compound; space group; system; method; remark; result
tetragonal NaAg4Cl5; I4/m; -; ML-r2SCAN meta-GGA; -; electronic permittivity by r2SCAN 4.07
In(101)/LiCl(001) interface; -; -; ML-r2SCAN+rVV10 with HSE06 band edges; -; electron barrier 3.65 eV
Zr0.44N0.4Bi0.16 glass; -; -; ML-r2SCAN meta-GGA; a learned potential made the glass; density 7.10 g/cm³
Ba2AlGeAs; P21/m; -; ML-r2SCAN+rVV10; -; energy of formation -0.88 eV/atom
UTa3(PO4)6; P-3; -; ML-HSE06 hybrid DFT; -; electronic permittivity 3.01
ScRh3 on AlGaN2(0001); -; -; ML-r2SCAN with HSE06 band edges; this method failed a lab check; electron barrier 2.21 eV
β-Al0.25In0.5Ga1.25O3/β-Al0.75In0.25GaO3 heterojunction, pseudomorphic on β-Ga2O3(−201); -; -; an ML model of a dielectric-dependent hybrid with spin–orbit coupling; this method failed a lab check; hole barrier from the first layer into the second 0.33 eV
interface between crystalline ScCr and HfO2; -; -; ML-r2SCAN meta-GGA; "a learned potential made the glass; this method failed a lab check"; effective work function 3.40 eV
Ti5Sn3 on InAlAs2(001); -; -; ML-r2SCAN with HSE06 band edges; this method failed a lab check; electron barrier 0.52 eV
tetragonal LaYSb2O8; I-4; Mg incorporated on the Y sublattice; ML-HSE06 hybrid DFT; further charges may be stable; transition level above valence band (+1/0) 0.57 eV
monoclinic La2Ti6Bi4O21; P2_1; -; ML-r2SCAN meta-GGA; -; bulk modulus 101 GPa
amorphous Si60Sr24Ge16 oxide; -; -; ML-r2SCAN+rVV10; a learned potential made the glass; formation energy -2.86 eV/atom
tetragonal KYP2S6; I4_1/amd; -; ML-r2SCAN meta-GGA; -; bulk modulus 25.1 GPa
orthorhombic BaSc2Se4; Pnma; (0 0 1) face, from the bulk band edges; ML-HSE06 hybrid DFT; -; ionization energy 5.58 eV
monoclinic Ca6Nb3IrW2O18; Cc; -; ML-r2SCAN+U; -; hole mass 4.5 m_e
β-Al1.25In0.5Ga0.25O3/β-Al1.5In0.5O3 heterojunction, pseudomorphic on β-Ga2O3(001); -; -; an ML model of a dielectric-dependent hybrid with spin–orbit coupling; this method failed a lab check; electron barrier from the first layer into the second 0.37 eV